- Ba4Li2SiBi2SO9 (P-1), O migration by the vacancy mechanism, charge: -2, path: the easiest: ML-r2SCAN on a learned potential's paths migration barrier 0.6 eV
- Ca2 O8 Te1 W1 (P2, No. 3): ML-r2SCAN CBM effective mass 1.9 m_0
- MgB2 on GaAs(110): ML-r2SCAN areal energy density of the interface 0.9 J m⁻²
- In4AsP3 (Amm2), S on P's site: ML-HSE06 (remark: further charges may be stable) (+/0) charge transition level above the VBM 1.1 eV
- B1 F6 P1 (P2_1/c, No. 14): ML-r2SCAN+rVV10 CBM effective mass 2.3 m_0
- GaAs–In0.0625Al0.9375P heterointerface (substrate: In0.8125Ga0.1875P(001)): ML-HSE06 + SOC (remark: this method failed a lab check) CBM of In0.0625Al0.9375P relative to GaAs 0.0 eV
- Zn3Mn2O7 (Cmc21): ML-r2SCAN+U effective mass of a hole (m*h) 4 m_0
- τ-Zr2Co21B6 (100): ML-RPBE ΔE_H (RPBE) -0.6 eV
- CuGaSiTe4 (I-4): ML-r2SCAN high-frequency dielectric constant ε∞ (r2SCAN) 10
- Ga4 Na2 O7 (P-31m, No. 162), Na and Ga on each other's sites, charge: 0: ML-r2SCAN energy cost of swapping two nearby atoms 2.7 eV
- amorphous La0.8Zr0.2O1.6 deposited on SiGe: ML-r2SCAN with hybrid band edges (remark: a learned potential made the glass; this method failed a lab check) electron barrier height 2.2 eV
- C18H20Cl6N2P2 (P-1, No. 2): ML-r2SCAN+rVV10 CBM effective mass 5 m_0
- C12H11BrO4 (P-1, No. 2): ML-r2SCAN optical dielectric constant 3.0
- In0.1875Al0.375Ga0.4375Sb–Al0.625Ga0.375As0.1875Sb0.8125 heterointerface (substrate: GaSb(001)): ML-HSE06 + SOC (remark: this method failed a lab check) VBM of In0.1875Al0.375Ga0.4375Sb relative to Al0.625Ga0.375As0.1875Sb0.8125 0.2 eV
- Br1 Ir7 N8 Pt1 (001) (Pmmn, No. 59): an ML model of the study of adsorption in HSE06+D4 (starting from r2SCAN's structures) ΔE_H* (HSE06+D4) -0.9 eV
- As3 Fe1 Ge1 O12 Zn1 (R3c, No. 161): ML-HSE06 optical dielectric constant 3.3
- ordered Ta0.5Nb0.5Ge2O6 (Pc, No. 7): ML-r2SCAN+U ΔEf -2.2 eV/atom
- InAs0.5625P0.4375–Al0.125Ga0.875Sb heterointerface (substrate: InP(001)): ML-HSE06 + SOC (remark: this method failed a lab check) CBM of Al0.125Ga0.875Sb relative to InAs0.5625P0.4375 0.8 eV
- ordered Sr0.5Ca0.5AsN (P1, No. 1): ML-r2SCAN ΔEf -0.9 eV/atom
- Mg14 Ni1 O16 Sr1 (Pmmm, No. 47): ML-r2SCAN+U K0 156 GPa
- amorphous Hf41Al31Si28 oxide: ML-r2SCAN with HSE06's shift (remark: a learned potential made the glass; this method failed a lab check) predicted optical gap E_opt from Tauc extrapolation 5.9 eV
- Ni13Ga2Se5 (I4/m): ML-r2SCAN K0 72 GPa
- In (P63/mmc), dilute Cr solute: ML-r2SCAN ΔH_sol (elemental solute reference) 0.9 eV
- AlAs0.5P0.5–In0.3125Al0.6875P heterointerface (substrate: AlAs0.5P0.5(001)): ML-HSE06 + SOC (remark: this method failed a lab check) CBM of In0.3125Al0.6875P relative to AlAs0.5P0.5 0.1 eV
- Sc3GeSi (Cmmm): ML-r2SCAN K0 91 GPa
- C8H7NO3S (P21/m): ML-r2SCAN+rVV10 CBM effective mass 5 m_0
- Ba2 Ir3 O9 (P-62c, No. 190): ML-HSE06 ΔEf -1.4 eV/atom
- Ta3 Te28 V1 Zn12 (C2, No. 5): ML-HSE06 predicted band gap 0.9 eV
- Li2SrGeS4 (I-42m), neutral Sr vacancy, Sr-rich: ML-r2SCAN formation energy 7.9 eV
- Sc6ZnPb (P-6m2), (0001) surface: ML-r2SCAN surface energy σ 1.1 J m⁻²
- Au1 Cu4 Sb3 Sr2 (112) (P-4m2, No. 115): ML-RPBE ΔE_S (RPBE) -0.9 eV
- Ba1 O8 Si1 Sr2 (C2/m, No. 12): ML-r2SCAN K0 85 GPa